Learned estimates of DFT results for real and hypothetical materials (not calculations):

ML-r2SCAN run on F₁₈Ge₂Np₃Zr (No. 4), at a temperature of 300 K finished: phonon frequency at which cumulative κ_lat reaches 90% of the total = 185 cm⁻¹
ML-r2SCAN+U run on AsFeO₆Pd (No. 163), at a temperature of 300 K finished: phonon frequency at which cumulative κ_lat reaches 90% of the total = 216 cm⁻¹
ML-r2SCAN+rVV10 run on AgLaSSrTe₂ (No. 63), at a temperature of 300 K finished: phonon frequency at which cumulative κ_lat reaches 90% of the total = 92 cm⁻¹
ML-r2SCAN run on K₂O₂Te (No. 1), at a temperature of 300 K finished: phonon frequency at which cumulative κ_lat reaches 90% of the total = 111 cm⁻¹
ML-r2SCAN+U run on CaCdF₆Ni (No. 2), at a temperature of 300 K finished: phonon frequency at which cumulative κ_lat reaches 90% of the total = 180 cm⁻¹
ML-r2SCAN run on H₂O₃Zr (No. 14), at a temperature of 300 K finished: phonon frequency at which cumulative κ_lat reaches 90% of the total = 196 cm⁻¹
ML-r2SCAN run on MgP2 (P21/c), at 300 K finished: phonon frequency at which cumulative κ_lat reaches 90% of the total = 148 cm⁻¹
ML-r2SCAN+rVV10 run on Fr2WS4 (Pnma), at 300 K finished: phonon frequency at which cumulative κ_lat reaches 90% of the total = 53 cm⁻¹
ML-r2SCAN run on C₃Na₃O₉Y (No. 40), at a temperature of 300 K finished: phonon frequency at which cumulative κ_lat reaches 90% of the total = 207 cm⁻¹
ML-r2SCAN+rVV10 run on Cl₅Cs₂IS (No. 63), at a temperature of 300 K finished: phonon frequency at which cumulative κ_lat reaches 90% of the total = 82 cm⁻¹
ML-r2SCAN+rVV10 run on AlBa₃GdTe₆ (No. 1), at a temperature of 300 K finished: phonon frequency at which cumulative κ_lat reaches 90% of the total = 63 cm⁻¹
ML-r2SCAN run on CaLi₃Mg₂N₃ (No. 52), at a temperature of 300 K finished: phonon frequency at which cumulative κ_lat reaches 90% of the total = 318 cm⁻¹
ML-r2SCAN run on Ba4TiO6 (R-3c), at 300 K finished: phonon frequency at which cumulative κ_lat reaches 90% of the total = 199 cm⁻¹
ML-r2SCAN run on CdZn2(AsO4)2 (P21/c), at 300 K finished: phonon frequency at which cumulative κ_lat reaches 90% of the total = 167 cm⁻¹
ML-r2SCAN run on O₁₄Sr₄Ti₅ (No. 146), at a temperature of 300 K finished: phonon frequency at which cumulative κ_lat reaches 90% of the total = 385 cm⁻¹
ML-r2SCAN+rVV10 run on Ag₂Al₂BaS₇Sn (No. 2), at a temperature of 300 K finished: phonon frequency at which cumulative κ_lat reaches 90% of the total = 170 cm⁻¹
ML-r2SCAN run on Er5Sc3O12 (I212121), at 300 K finished: phonon frequency at which cumulative κ_lat reaches 90% of the total = 106 cm⁻¹
ML-r2SCAN run on InScSe₄Zn (No. 6), at a temperature of 300 K finished: phonon frequency at which cumulative κ_lat reaches 90% of the total = 94 cm⁻¹
ML-r2SCAN run on CaLi₄O₃ (No. 166), at a temperature of 300 K finished: phonon frequency at which cumulative κ_lat reaches 90% of the total = 317 cm⁻¹
ML-r2SCAN run on Ba₂O₆UZn (No. 14), at a temperature of 300 K finished: phonon frequency at which cumulative κ_lat reaches 90% of the total = 414 cm⁻¹
ML-r2SCAN+U run on BiCaLaNiSe₆ (No. 7), at a temperature of 300 K finished: phonon frequency at which cumulative κ_lat reaches 90% of the total = 105 cm⁻¹
ML-r2SCAN run on Al₄BaS₇ (No. 31), at a temperature of 300 K finished: phonon frequency at which cumulative κ_lat reaches 90% of the total = 355 cm⁻¹
ML-r2SCAN+rVV10 run on AsCs₄S₆Se₄Y (No. 2), at a temperature of 300 K finished: phonon frequency at which cumulative κ_lat reaches 90% of the total = 62 cm⁻¹
ML-r2SCAN run on Gd₃O₆Sc (No. 206), at a temperature of 300 K finished: phonon frequency at which cumulative κ_lat reaches 90% of the total = 120 cm⁻¹
ML-r2SCAN run on AgAu₂O₄ (No. 88), at a temperature of 300 K finished: phonon frequency at which cumulative κ_lat reaches 90% of the total = 131 cm⁻¹
ML-r2SCAN run on disodium tin trioxide (No. 63), at a temperature of 300 K finished: phonon frequency at which cumulative κ_lat reaches 90% of the total = 278 cm⁻¹
ML-r2SCAN+rVV10 run on OSe₂ (No. 5), at a temperature of 300 K finished: phonon frequency at which cumulative κ_lat reaches 90% of the total = 184 cm⁻¹
ML-r2SCAN run on Mo₂NaO₄ (No. 88), at a temperature of 300 K finished: phonon frequency at which cumulative κ_lat reaches 90% of the total = 173 cm⁻¹
ML-r2SCAN run on BaAcCuO2(BO3) (P4bm), at 300 K finished: phonon frequency at which cumulative κ_lat reaches 90% of the total = 272 cm⁻¹
ML-r2SCAN+rVV10 run on Cu₂K₂Rb₂STe₂ (No. 15), at a temperature of 300 K finished: phonon frequency at which cumulative κ_lat reaches 90% of the total = 65 cm⁻¹
ML-r2SCAN+rVV10 run on AlP₃Sr₃ (No. 64), at a temperature of 300 K finished: phonon frequency at which cumulative κ_lat reaches 90% of the total = 102 cm⁻¹
ML-r2SCAN+rVV10 run on ordered Sc₂S₂.₅Se₀.₅ (No. 12), at a temperature of 300 K finished: phonon frequency at which cumulative κ_lat reaches 90% of the total = 176 cm⁻¹